At the ML-DFT-HSE06 level, B on the N site in Lu3 Mg1 N5 Zr1 (P3m1) (remark: further charges may be stable) shows a (+1/0) donor level above the valence band of 0.79 eV.

At the ML-DFT-HSE06 level, Co on Cd's site in MgCd2Se2S (Cmc21) (remark: further charges may be stable) shows a (+1/0) donor level above the valence band of 0.01 eV.

According to ML-r2SCAN with HSE06 band edges, P on C's site in GeC (R3m) (remark: further charges may be stable) has a (+1/0) donor level above the valence band of 2.54 eV.

According to ML-DFT-HSE06, an O vacancy in O9 Rb1 S2 V1 (P2_12_12_1) (remark: further charges may be stable) has a (+1/0) donor level above the valence band of 2.12 eV.

At the ML-DFT-HSE06 level, Mg on the O site in Ba1 La2 O5 Pt1 (P4/mbm) (remark: further charges may be stable) shows a (+1/0) donor level above the valence band of 2.18 eV.

At the ML-r2SCAN with HSE06 band edges level, N on the O site in ordered Mg0.25Zn0.75O (Pmn2_1) (remark: further charges may be stable) shows a (+1/0) donor level above the valence band of 0.70 eV.

At the ML-DFT-HSE06 level, Sb on the Ge site in ordered GeTe0.5Se0.5 (Pm) (remark: further charges may be stable) shows a (+1/0) donor level above the valence band of 0.22 eV.

At the ML-DFT-HSE06 level, N on the O site in Ge1 O6 Se2 (Pa-3) (remark: further charges may be stable) shows a (+1/0) donor level above the valence band of 1.41 eV.

According to ML-DFT-HSE06, an O self-interstitial in F2 O7 Pb4 Si2 (P2_1/c) (remark: further charges may be stable) has a (+1/0) donor level above the valence band of 0.77 eV.

According to ML-DD-RSH-CAM, an O vacancy in La2 O2 S1 (P-3m1) (remark: further charges may be stable) has a (+1/0) donor level above the valence band of 3.75 eV.

According to ML-DD-RSH-CAM, Sn on Sb's site in Pa3Rh3Sb4 (I-43d) (remark: further charges may be stable) has a (+1/0) donor level above the valence band of 0.14 eV.

At the ML-DD-RSH-CAM level, Ce on the Sr site in In1 O6 Rh1 Sr3 (R-3c) (remark: further charges may be stable) shows a (+1/0) donor level above the valence band of 3.73 eV.

According to ML-r2SCAN with HSE06 band edges, N on the O site in Cs1 H1 O1 (Pnma) (remark: further charges may be stable) has a (+1/0) donor level above the valence band of 1.46 eV.

According to ML-r2SCAN with HSE06 band edges, H on the O site in ordered Hf0.25Zr0.75O2 (P1) (remark: further charges may be stable) has a (+1/0) donor level above the valence band of 4.75 eV.

According to ML-r2SCAN with HSE06 band edges, an O vacancy in C2 Ca1 O6 Sn1 (P2_1) (remark: further charges may be stable) has a (+1/0) donor level above the valence band of 1.94 eV.

At the ML-r2SCAN with HSE06 band edges level, an As self-interstitial in ordered AlAs0.5P0.5 (R3m) (remark: further charges may be stable) shows a (+1/0) donor level above the valence band of 1.05 eV.